Approximate values: calculated results with some random noise added.

Estimated pairing energy (positive = bound) for neutral defects for F in an interstitial position adjacent to Zn substituting for In (F_i–Zn_In) in bixbyite In2O3 (remark: Zn_In–F_i(0) can rearrange into a lower defect; the host may rearrange around Zn_In–F_i(0); Zn_In–F_i can rearrange into a lower defect; F_i can rearrange into a lower defect) (approximate HSE06 hybrid DFT): about 0.41 eV.
Approximate r2SCAN meta-GGA predicts the trap level E_t − E_v (0/−) for an Al vacancy (V_Al) in alpha-Al2O3 (remark: v_Al can rearrange into a lower defect) to be 0.84 eV.
The rigid work of separation that approximate r2SCAN+rVV10 assigns to monolayer HfSe2 on ZrTe2 is 0.5 J/m².
Note that the approximate r2SCAN meta-GGA solute-vacancy binding energy (positive = attractive) for migration of the Zr_Ti–V_Ti pair in Ti (#194, hcp) is 0.17 eV.
We report the approximate HSE06 hybrid DFT max. E_TS over solute jumps for migration of the Al_Mg–V_Mg pair in MgO (q=-1) as about 1.59 eV.
We consider Al in Ni at 650 K, for which the approximate r2SCAN meta-GGA grain boundary segregation free energy is about -0.16 eV.
Based on approximate r2SCAN with HSE06 band edges, the p-type barrier height for a film of ZrW2 on BeTe(001) (remark: this method failed its lab check) is estimated at about 0.42 eV.
The trap level E_t − E_v (+/0) obtained with approximate PBE0 for H in an interstitial position adjacent to Sr substituting for La (H_i–Sr_La) in rhombohedral AlLaO3 is about 0.1 eV.
[approximate PBE0] The pairing energy (positive = bound) for (Hf_Al–N_i)^0 formed from Hf_Al^+ + N_i^- for a N interstitial adjacent to Hf substituting for Al (N_i–Hf_Al) in AlN is 1.30 eV.
System: migration of the F_O–V_O pair in HfO2 (#29, polar orthorhombic, q=+1) (remark: At the highest saddle the closed shell isn't the lowest electronic state; If the spin changes on the way, to 2 unpaired electrons, the barrier in r2SCAN could be as low as 2.42 eV; If the spin changes on the way, to 2 unpaired electrons, the barrier in HSE06 could be as low as 2.57 eV; In r2SCAN, in the smaller cell, this record's own spin lies at only 1.73 eV at the highest saddle of the path with 2 unpaired electrons); functional: approximate r2SCAN meta-GGA; upper-bound migration barrier for 3D percolation: 3.31 eV.
With approximate r2SCAN meta-GGA, the segregation energy from bulk Si for a substitutional S impurity (Ge or Si site) at the Si0.5Ge0.5-on-Si(001) interface (1.69×10¹⁴ atoms/cm²) (remark: the alloy is an ordered stand-in) is about -0.05 eV.
We consider Sn substituting for Ge or Si at the interface between Si0.5Ge0.5 and the Ge(001) substrate (0.78×10¹⁴ atoms/cm²) (remark: the alloy is an ordered stand-in), for which the approximate r2SCAN meta-GGA E(solute at interface) − E(solute in bulk Si0.5Ge0.5) is 0.0 eV.
With the approximate HSE06 + SOC functional, the CBO (In0.5Al0.5As0.4375P0.5625 − In0.875Al0.125As0.0625P0.9375) for In0.875Al0.125As0.0625P0.9375/In0.5Al0.5As0.4375P0.5625 on InP(001) works out to about 0.5 eV.
The short answer is that the approximate HSE06 hybrid DFT pairing energy (positive = bound) for neutral defects for F in an interstitial position adjacent to As substituting for Si (F_i–As_Si) in 4H-CSi is about 3.49 eV.
For substitutional In on Si site 4 (2 Hf and 4 Si neighbors) in layer 2 of the a-Hf0.50Si0.50/Si interface (sample 3), we find the approximate r2SCAN (VASP, relaxed) electron injection barrier shift to be 0.05 eV.
